Within ML-r²SCAN, Ta3Mg on amorphous ZrO2 with 4.5 O/nm² between them (remark: a learned potential made the glass) is found to have an unrelaxed work of separation of 3.41 J/m2.